None of the values below was calculated or measured; each is a machine-learned estimate of what the named method would yield. Some random noise has been added.

Our ML-HSE06 estimate of the attachment energy (one extra neutral interstitial joining a neutral cluster, positive if bound) for the complex formed when interstitial Hf joins a dopant-vacancy complex of composition Si2V in germanium is about 3.5 eV.
For the association energy (energy released on pairing, with all species neutral) for the nearest-neighbour pair of an interstitial O atom and interstitial Cr in rutile TiO2, the ML-HSE06 value is 2.8 eV.
ML-r2SCAN predicts the segregation energy (negative when the best interface site is more stable than a site inside the semiconductor) for C at an interstitial site located at the Si(001)/NbRh3 boundary (remark: an idealized interface) to be -1.8 eV.
The ML-HSE06 result for the incremental binding energy (separate cluster and interstitial minus the combined complex, all neutral) of the complex formed when interstitial Nb joins a vacancy with four Sb on neighbouring lattice sites in germanium is 1.49 eV.
This section concerns one Sb atom in place of a host Si atom at the buried interface of Bi (arsenic type)-covered Si(001) (remark: an idealized interface), whose best-site segregation energy in ML-r2SCAN is -0.9 eV.
ML-HSE06 | BAs (F-43m) containing an interstitial C atom and H on the As sublattice as nearest neighbours | association energy (energy released on pairing, with all species neutral) | 4.1 eV
According to ML-HSE06, the association energy (energy released on pairing, with all species neutral) for the nearest-neighbour configuration of C occupying one Ga site and the Zn_i defect in zinc-blende GaAs equals about 1.47 eV.
[ML-HSE06] The total complex binding energy (summed formation energies of the neutral constituents minus that of the neutral cluster) for a dopant-vacancy complex of composition BeIn2V in Si (Fd-3m) is 4.98 eV.
The ML-r2SCAN result for the dopant segregation energy of the In/Ge(111) interface with O at an interstitial site (remark: an idealized interface) is about -1.41 eV.
Property: total binding energy; system: the vacancy-dopant cluster C2V in silicon (remark: all defects neutral); ML-HSE06 value: about 1.2 eV.
The ML-r2SCAN prediction for the segregation energy (final minus initial energy as the dopant leaves the semiconductor interior for the best interface site) of the amorphous La2O3/Ge(001) interface with an interstitial H atom (remark: an idealized interface; a learned potential made the glass) is about -1.2 eV.
Turning to Co(0001) deposited over 4.8 atoms/nm² of C on X1 oxyorthosilicate-type La2SiO5(100) (remark: this method failed a lab check: a work of adhesion's change between two substrates), the ML-r2SCAN+rVV10 relaxed work of adhesion amounts to 1.0 J/m2.
